Estimates for ideal, clean interfaces

CrB-type tantalum monoboride (001)/anti-ThCr2Si2-type Gd2BiO2(101) stack by ML-estimated r2SCAN+rVV10 => work of separation 2.3 J/m²
P4/mmm TiAl(101) on P63mc MoN(11-20) by ML-estimated r2SCAN+rVV10 => work of separation 4.86 J/m²
tetragonal TiGa3(001)/α2-Ti3Al(10-10) stack by ML-estimated r2SCAN+rVV10 => work of separation 3.49 J/m²
cubic vanadium nitride (100)/cubic rhodium silicide (100) stack by ML-estimated r2SCAN+rVV10 => work of separation 1.75 J/m²
Im-3m Mo(110) on P213 CoSi(100) by ML-estimated r2SCAN+rVV10 => work of separation 4.39 J/m²
cubic Laves phase YNi2(100)/tetragonal pentamolybdenum trisilicide (100) stack by ML-estimated r2SCAN+rVV10 => work of separation 4.07 J/m²
hexagonal Pt2B(10-10)/trigonal nickel ditelluride (0001) stack by ML-estimated r2SCAN+rVV10 => work of separation 1.49 J/m²
cubic ZrMo2(111)/hexagonal Ta2GaC(0001) stack by ML-estimated r2SCAN+rVV10 => work of separation 6.23 J/m²
orthorhombic hafnium monosilicide (001)/monoclinic Ni5Ge3(100) stack by ML-estimated r2SCAN+rVV10 => work of separation 3.74 J/m²
tetragonal bismuth oxyfluoride (001)/monoclinic strontium metasilicate (11-1) stack by ML-estimated r2SCAN+rVV10 => work of separation 0.48 J/m²
trigonal tantalum hemicarbide (01-11)/orthorhombic PtGeSe(010) stack by ML-estimated r2SCAN+rVV10 (remark: this method failed a lab check: work of separation) => work of separation 2.04 J/m²
tetragonal tungsten disilicide (001)/orthorhombic Ag2BaSnSe4(001) stack by ML-estimated r2SCAN+rVV10 (remark: this method failed a lab check: work of separation) => work of separation 1.16 J/m²